{"compound": "P6H9N3O5S", "space_group": "#9", "method": "ML-r2SCAN + spin-orbit coupling", "r2SCAN band gap with spin-orbit coupling [eV]": 4.84}
{"compound": "aluminum chloride", "space_group": "#14", "method": "ML-r2SCAN + spin-orbit coupling", "r2SCAN band gap with spin-orbit coupling [eV]": 5.91}
{"compound": "ordered K1.5Na0.5CrO4", "space_group": "#164", "method": "ML-r2SCAN + spin-orbit coupling", "r2SCAN band gap with spin-orbit coupling [eV]": 3.29}
{"compound": "BaMn2OTe2", "space_group": "#59", "method": "ML-r2SCAN + spin-orbit coupling", "r2SCAN band gap with spin-orbit coupling [eV]": 1.30}
{"compound": "C8H8N2O2S4Zn", "space_group": "P-1", "method": "ML-r2SCAN + spin-orbit coupling", "r2SCAN band gap with spin-orbit coupling [eV]": 3.10}
{"compound": "BaCaCd3Te3Se2", "space_group": "#164", "method": "ML-r2SCAN + spin-orbit coupling", "r2SCAN band gap with spin-orbit coupling [eV]": 1.37}
{"compound": "Al8At3H21", "space_group": "#5", "method": "ML-r2SCAN + spin-orbit coupling", "r2SCAN band gap with spin-orbit coupling [eV]": 3.02}
{"compound": "Ca6LaSc(BO3)6", "space_group": "#148", "method": "ML-r2SCAN + spin-orbit coupling", "r2SCAN band gap with spin-orbit coupling [eV]": 5.10}
{"compound": "C12H10Cu3F3N6", "space_group": "#2", "method": "ML-r2SCAN + spin-orbit coupling", "r2SCAN band gap with spin-orbit coupling [eV]": 1.43}
{"compound": "KBa3TaO6", "space_group": "R-3c", "method": "ML-r2SCAN + spin-orbit coupling", "r2SCAN band gap with spin-orbit coupling [eV]": 3.95}
{"compound": "lithium cobalt tungsten oxide (Li2CoW2O8)", "space_group": "#2", "method": "ML-r2SCAN + spin-orbit coupling", "r2SCAN band gap with spin-orbit coupling [eV]": 2.15}
{"compound": "RbAu(O3)4", "space_group": "#15", "method": "ML-r2SCAN + spin-orbit coupling", "r2SCAN band gap with spin-orbit coupling [eV]": 0.94}
{"compound": "AcBeAl2H5Cl6", "space_group": "#2", "method": "ML-r2SCAN + spin-orbit coupling", "r2SCAN band gap with spin-orbit coupling [eV]": 5.42}
{"compound": "C16H12N2O6Mn", "space_group": "#148", "method": "ML-r2SCAN + spin-orbit coupling", "r2SCAN band gap with spin-orbit coupling [eV]": 1.59}
{"compound": "Si9H7N7", "space_group": "#63", "method": "ML-r2SCAN + spin-orbit coupling", "r2SCAN band gap with spin-orbit coupling [eV]": 3.13}
{"compound": "cesium actinium uranium selenide (Cs3AcU2Se6)", "space_group": "#12", "method": "ML-r2SCAN + spin-orbit coupling", "r2SCAN band gap with spin-orbit coupling [eV]": 0.22}
{"compound": "Cs4TlTaO6", "space_group": "C2/m", "method": "ML-r2SCAN + spin-orbit coupling", "r2SCAN band gap with spin-orbit coupling [eV]": 2.48}
{"compound": "GaIn4P5", "space_group": "Imm2", "method": "ML-r2SCAN + spin-orbit coupling", "r2SCAN band gap with spin-orbit coupling [eV]": 1.13}
{"compound": "lithium copper hafnium oxide (LiCu3HfO4)", "space_group": "#215", "method": "ML-r2SCAN + spin-orbit coupling", "r2SCAN band gap with spin-orbit coupling [eV]": 0.95}
{"compound": "La4O4Se3", "space_group": "#38", "method": "ML-r2SCAN + spin-orbit coupling", "r2SCAN band gap with spin-orbit coupling [eV]": 1.71}
{"compound": "SrSnSe3", "space_group": "P-31m", "method": "ML-r2SCAN + spin-orbit coupling", "r2SCAN band gap with spin-orbit coupling [eV]": 0.44}
{"compound": "F4H3CuI2P2", "space_group": "#19", "method": "ML-r2SCAN + spin-orbit coupling", "r2SCAN band gap with spin-orbit coupling [eV]": 2.38}
{"compound": "Bi3InS6", "space_group": "Cmc21", "method": "ML-r2SCAN + spin-orbit coupling", "r2SCAN band gap with spin-orbit coupling [eV]": 1.10}
{"compound": "lithium ruthenium chloride (LiRuCl6)", "space_group": "#12", "method": "ML-r2SCAN + spin-orbit coupling", "r2SCAN band gap with spin-orbit coupling [eV]": 0.76}